TlAg47S24 (space group Amm2) by ML-optB86b-vdW => heat of formation -0.09 eV/atom